Surrogate-model predictions.

[ML-r²SCAN+rVV10] amorphous Hf33N16Co51 at 3.231 g/cm³ (remark: a learned potential made the glass): per-atom formation energy = -0.21 eV/atom
[ML-r²SCAN and r²SCAN+rVV10] Al3SnTe4 in #186: high-frequency dielectric constant ε_∞ = 7.71
[ML-r2SCAN] Ni2ZnAs2O8 in #166, (0001) slab: IP = 6.46 eV
[ML-r2SCAN] W3V in #71: direction-averaged coefficient of linear thermal expansion (CLTE) at room temperature = 4.8 ppm/K
[ML-r2SCAN] CdAg4Si2S7 in #9: high-frequency dielectric constant ε_∞ = 5.93
[ML-r²SCAN+rVV10] amorphous Bi23Sb25In5Te47 (remark: a learned potential made the glass): Young's modulus = 23.9 GPa
[ML-RPBE] Cr2Al3SiGe2 in #14, (010) slab: DFT-RPBE adsorption energy E_ads of H = -0.16 eV
[ML-PBEsol] Ti4CN3 in Cmmm, (010) surface: E_vac − E_F = 3.13 eV
[ML-r2SCAN] Ag2AuPSe4 in #4: estimated E_gap = 0.97 eV
[ML-r²SCAN+rVV10 with HSE06 band edges] interface between Ir (001) and NaCl (001): Schottky barrier Φ_n = 3.17 eV
[ML-r2SCAN] LiMo2N3 in P63/mcm: estimated E_gap = 0.07 eV
[ML-r2SCAN] Al2O3 with a crystalline Cr3Nb overlayer (remark: a learned potential made the glass; this method failed a lab check): effective metal work function = 4.00 eV